Estimates, from a fitted model

# ML-estimated highest phonon frequency [cm-1]; ML-estimated enthalpy of formation [eV per atom]
BaSn₂As₂ | 190, -0.63
S₆Sr₂TeZn | 400, -1.17
Nb₃S₅O₇ | 850, -1.76
Y2NiPdO6 | 640, -2.46
GeIN (space group R3m) | 930, -0.09
CuAl₀.₅₄Cr₀.₄₆Te₂ | 330, -0.36
Cu₄Mn₅S₁₂ | 380, -0.62
ScCo3C | 590, -0.34
ZrMnSiO₅ | 1000, -3.13
KFe₂H₃Te₂O₁₀ | 1800, -1.40
CuFe₂Ge₂Se₅ | 310, -0.36
Bi₂SSe₂ (space group R-3m) | 210, -0.32
Al₁₂ZnTe₂SeS₂₄ | 530, -1.05
InP4Te8 | 340, -0.04
BiSH (space group Pnma) | 1600, -0.12
BaY2S4 | 330, -2.46
GeO | 570, -1.41
GaSbF6 | 630, -2.56
Sr₂ErSbO₆ | 750, -3.05
Sr₃SiF₂ (space group Fddd) | 310, -2.26
NaGaI₄ | 230, -0.88
Fe₀.₂₅Cr₁.₇₅Te₃ | 240, -0.36
RbTaGe6Te3Se9 | 320, -0.46
PrAgPb | 150, -0.51